| Compound | Space group | System | Functional | Remark | Result |
|---|---|---|---|---|---|
| MgZnNiMoAs16 | Cmmm | - | ML-DFT-r2SCAN | without LO-TO splitting | ω_max(Γ) 289 cm^-1 |
| LaO2(201) surface | Pnma | from the bulk band edges | ML-DFT-HSE06 | - | valence band maximum below the vacuum level 5.62 eV |
| P2/c GdTaO4(001) on Cm ScAl3N4(010) [wurtzite (11-20)] | - | - | ML-r2SCAN+rVV10 with HSE06 band edges | 4f levels left out | valence band offset ΔE_v (positive if lower in ScAl3N4) -0.99 eV |
| MnMo2SeS4 | P63/mmc | temperature: 300 | ML-r2SCAN+D4 | - | isotopically pure average lattice thermal conductivity at 300 K (r2SCAN, BTE) 14.7 W/(m K) |
| YInP2Se6 homobilayer | - | - | ML-r2SCAN+rVV10 | this method failed a lab check | work of adhesion 0.248 J/m² |
| BaSnO3/BaZr0.5Sn0.5O3 on BaZr0.5Sn0.5O3(001) | - | - | an ML model of a dielectric-dependent hybrid + SOC | this method failed a lab check | valence band offset ΔE_v (positive if lower in BaZr0.5Sn0.5O3) -0.02 eV |
| PbSiO4 | I41md | - | ML-r2SCAN+U | - | effective mass of electrons 0.268 m_e |
| I-42d ZnSnAs2(100) on Pnma SrIn2O4(100) | - | - | ML-r2SCAN+rVV10 with HSE06 band edges | - | valence band offset ΔE_v (positive if lower in SrIn2O4) 2.74 eV |